formula & symmetry & theory & electronic part of the relative permittivity (εel) \\
\hline
ordered Ba₀.₈Sr₀.₂F₂ & I4/m, tetragonal & ML-r2SCAN & 2.3 \\